Approximate values from a learned model for real and hypothetical materials (not first-principles results)

## BaSi6 on CdS(0001)
ML-r²SCAN with HSE06 band edges results
remark: this method failed a lab check
Schottky barrier to the conduction band: -0.41 eV

## VN on Cd2SeTe(110)
ML-r²SCAN with HSE06 band edges results
remark: this method failed a lab check
Schottky barrier to the conduction band: 0.01 eV

## ScRu–InGaAs2(001) interface
ML-r²SCAN with HSE06 band edges results
remark: this method failed a lab check
Schottky barrier to the conduction band: -0.28 eV

## CaAu5–GaAs(110) interface
ML-r²SCAN with HSE06 band edges results
remark: this method failed a lab check
Schottky barrier to the conduction band: 0.70 eV

## ScPt–SiGe(110) interface
ML-r²SCAN with HSE06 band edges results
remark: this method failed a lab check
Schottky barrier to the conduction band: 0.57 eV

## PtSn–ZnO(0001) interface
ML-r²SCAN with HSE06 band edges results
remark: this method failed a lab check
Schottky barrier to the conduction band: -0.06 eV

## HfAl3–c-BN(001) interface
ML-r²SCAN with HSE06 band edges results
remark: this method failed a lab check
Schottky barrier to the conduction band: 2.84 eV

## TaRu–Si(001) interface, with segregated Pt
ML-r²SCAN with HSE06 band edges results
remark: this method failed a lab check
Schottky barrier to the conduction band: 0.65 eV

## RhAs on 6H-SiC(000-1)
ML-r²SCAN with HSE06 band edges results
remark: this method failed a lab check
Schottky barrier to the conduction band: 0.99 eV

## Mg2Au–GaN(10-10) interface
ML-r²SCAN with HSE06 band edges results
remark: this method failed a lab check
Schottky barrier to the conduction band: 1.24 eV

## Ti3Cu4–diamond(110) interface
ML-r²SCAN with HSE06 band edges results
remark: this method failed a lab check
Schottky barrier to the conduction band: 4.34 eV

## Ti5Sn3–Ge(110) interface
ML-r²SCAN with HSE06 band edges results
remark: this method failed a lab check
Schottky barrier to the conduction band: 0.55 eV

## Pt2Si–4H-SiC(000-1) interface
ML-r²SCAN with HSE06 band edges results
remark: this method failed a lab check
Schottky barrier to the conduction band: 1.18 eV

## NbC–GaN(0001) interface
ML-r²SCAN with HSE06 band edges results
remark: this method failed a lab check
Schottky barrier to the conduction band: 1.14 eV

## ScRu–β-Ga2O3(010) interface
ML-r²SCAN with HSE06 band edges results
remark: this method failed a lab check
Schottky barrier to the conduction band: 0.04 eV

## CuGa2 on GaAs(001)
ML-r²SCAN with HSE06 band edges results
remark: this method failed a lab check
Schottky barrier to the conduction band: 0.74 eV

## Ti3Cu4 on ZnO(0001)
ML-r²SCAN with HSE06 band edges results
remark: this method failed a lab check
Schottky barrier to the conduction band: -0.68 eV

## ScIn3 on Ga2AsP(001)
ML-r²SCAN with HSE06 band edges results
remark: this method failed a lab check
Schottky barrier to the conduction band: 0.74 eV

## PdSb2–GaN(0001) interface
ML-r²SCAN with HSE06 band edges results
remark: this method failed a lab check
Schottky barrier to the conduction band: 0.79 eV

## Mg2Y on N-terminated diamond(110)
ML-r²SCAN with HSE06 band edges results
remark: this method failed a lab check
Schottky barrier to the conduction band: 2.55 eV

## RhPb2–Ga2AsP(110) interface
ML-r²SCAN with HSE06 band edges results
remark: this method failed a lab check
Schottky barrier to the conduction band: 1.16 eV

## Hf2Ga3 on Ge(110)
ML-r²SCAN with HSE06 band edges results
remark: this method failed a lab check
Schottky barrier to the conduction band: 0.49 eV

## Pd2As on GaSb(110)
ML-r²SCAN with HSE06 band edges results
remark: this method failed a lab check
Schottky barrier to the conduction band: 0.41 eV

## NbGe2 on Ge(001)
ML-r²SCAN with HSE06 band edges results
remark: this method failed a lab check
Schottky barrier to the conduction band: 0.60 eV